Estimated by a model fitted to DFT

SrGd2O4(100) (Pnma) covered by PdTe2(0001) (P-3m1) | estimated r²SCAN+rVV10 (remark: this method failed a lab check: work of separation) | work of separation: 0.47 J/m²
Au(111) (Fm-3m) covered by Ni3Si(100) (Pm-3m) | estimated r²SCAN+rVV10 | work of separation: 3.55 J/m²
Ce(001) on a TaN(110) (rock salt type) substrate | estimated r²SCAN+rVV10 (remark: this method has passed no lab check, and failed one on pairs that react) | work of separation: 3.75 J/m²
KLaO2(10-14) (R-3m) covered by BN(100) (F-43m) | estimated r²SCAN+rVV10 | work of separation: 3.34 J/m²
I4/m Nb5Se4(100) on Fm-3m KBr(100) | estimated r²SCAN+rVV10 (remark: this method failed a lab check: work of separation) | work of separation: 0.12 J/m²
SrMg2N2(10-11) (P-3m1) covered by TaSb2(20-1) (C2/m) | estimated r²SCAN+rVV10 (remark: this method failed a lab check: work of separation) | work of separation: 1.03 J/m²
Fm-3m HfN(100) on P4/mbm Ta3B2(111) | estimated r²SCAN+rVV10 | work of separation: 2.93 J/m²
BiPO4(10-10) (P3_121) covered by InGaO3(10-12) (P6_3/mmc) | estimated r²SCAN+rVV10 | work of separation: 1.1 J/m²
Ir(111) on SrMoO4(112) (scheelite structure) | estimated r²SCAN+rVV10 (remark: this method failed a lab check: a work of adhesion's change between two substrates) | work of separation: 0.82 J/m²
Mo3Ge(110) (Pm-3n) covered by Nb3Al2C(110) (P4_132) | estimated r²SCAN+rVV10 | work of separation: 5.1 J/m²
MgF2(100) (P4_2/mnm) covered by LaMg3(110) (Fm-3m) | estimated r²SCAN+rVV10 (remark: this method failed a lab check: work of separation) | work of separation: 0.57 J/m²
Pm-3m NbIr3(100) on P4/mmm FePd(101) | estimated r²SCAN+rVV10 | work of separation: 4.46 J/m²
Pm-3m YPd3(100) on I4mm Pb2ZrTiO6(110) [perovskite (100)] | estimated r²SCAN+rVV10 (remark: this method failed a lab check: work of separation) | work of separation: 2.6 J/m²
LaPt2(110) (Fd-3m) covered by Mo5Si3(110) (I4/mcm) | estimated r²SCAN+rVV10 | work of separation: 3.38 J/m²
K3As(0001) (P6_3/mmc) covered by V2AlC(0001) (P6_3/mmc) | estimated r²SCAN+rVV10 (remark: this method failed a lab check: work of separation) | work of separation: 0.94 J/m²
V6C5(0001) (P3_112) covered by CuAu3(111) (Pm-3m) | estimated r²SCAN+rVV10 | work of separation: 3.43 J/m²
Pm-3m LaAlO3(110) on I4/mcm Ba3SiO5(112) | estimated r²SCAN+rVV10 | work of separation: 0.69 J/m²
Sr3SnO(100) (Pm-3m) covered by TaC(100) (Fm-3m) | estimated r²SCAN+rVV10 | work of separation: 1.42 J/m²
TiO2(100) (P4_2/mnm) covered by SiS2(010) (Ibam) | estimated r²SCAN+rVV10 | work of separation: 0.21 J/m²
P4/nmm SrHCl(001) on P-3m1 SrZn2P2(0001) | estimated r²SCAN+rVV10 | work of separation: 0.29 J/m²
La(111) on YVO4(110) (zircon structure) | estimated r²SCAN+rVV10 (remark: this method failed a lab check: a work of adhesion's change between two substrates) | work of separation: 1.53 J/m²
I4/mmm TiAl3(001) on Pm-3m TmAu(100) | estimated r²SCAN+rVV10 | work of separation: 2.96 J/m²
Fm-3m NiSi2(111) on C2/c MgGeO3(11-1) | estimated r²SCAN+rVV10 (remark: this method failed a lab check: work of separation) | work of separation: 1.43 J/m²
Ir(111) (Fm-3m) covered by YB2(10-11) (P6/mmm) | estimated r²SCAN+rVV10 | work of separation: 4.12 J/m²